# Properties predicted by machine learning for real and hypothetical materials

Compound; Space group; Method; Tensile modulus [GPa]
Y2MgPt4Ga3; P-4m2; ML-r²SCAN; 88